C28H18Nb4O8Zn2 (space group P-1); ML-r2SCAN+rVV10; mh*: 11 m_e
AlFeCu4B4O13 (space group P-6, No. 174); ML-r2SCAN+U; mh*: 7 m_e
CaCo(AsO4)(OH) (space group Pnma); ML-r2SCAN+U; mh*: 6 m_e
SmAgUO5 (space group Pbca); ML-HSE06 with spin-orbit coupling where it matters, averaged at 300 K, over all directions; HSE06 mean hole effective mass mh*: 4 m_e
Tl2Mg2USe6 (space group C2/m, No. 12); ML-r2SCAN+rVV10; mh*: 0.9 m_e
Li2CrFeO4 (space group P1, No. 1); ML-r2SCAN+U; mh*: 6 m_e
eldfellite-type NaV(SO4)2; ML-r2SCAN+U; mh*: 8 m_e
TlGa3F10 (space group Pmma, No. 51); ML-r²SCAN; mh*: 8 m_e
Ta8Nb4Te12Pb3Se6O6 (space group P2_12_12_1, No. 19); ML-r2SCAN+rVV10; mh*: 1.0 m_e
BeSe (space group R3m); ML-HSE06 with spin-orbit coupling where it matters, averaged at 300 K, over all directions; HSE06 mean hole effective mass mh*: 0.6 m_e
CuGaSe4Cl4 (space group P2_1/c, No. 14); ML-r2SCAN+rVV10; mh*: 6 m_e
K2Sn3Te2S3 (space group Cc, No. 9); ML-r2SCAN+rVV10; mh*: 1.7 m_e
SrCaSi2F12 (space group P-42m, No. 111); ML-r²SCAN; mh*: 12 m_e
BaCu4Se3 (space group Cmcm); ML-HSE06 with spin-orbit coupling where it matters, averaged at 300 K, over all directions; HSE06 mean hole effective mass mh*: 0.4 m_e
C13H15Cl4NO4 (space group Pc, No. 7); ML-r2SCAN+rVV10; mh*: 12 m_e
Ag2ZrSe3 (space group C2/m); ML-r²SCAN; mh*: 0.7 m_e
C8H12Ag2N4O6Se (space group C2/c, No. 15); ML-r2SCAN+rVV10; mh*: 5 m_e
H29C23N3O6 (space group P-1, No. 2); ML-r2SCAN+rVV10; mh*: 13 m_e
KH4B5C2O8 (space group Pma2, No. 28); ML-r²SCAN; mh*: 4 m_e
AlTiO4·H2O (space group P-1, No. 2); ML-r2SCAN+U; mh*: 5 m_e
MgZn2Te3 (space group Cc, No. 9); ML-r2SCAN+rVV10; mh*: 0.7 m_e
Tb2CuB8O16 (space group P2_1/c, No. 14); ML-r²SCAN; mh*: 21 m_e
Fr4NaAgRh2Cl12 (space group Pm); ML-r2SCAN+rVV10; mh*: 6 m_e
RaSr2Y6O12 (space group P3m1, No. 156); ML-r²SCAN; mh*: 4 m_e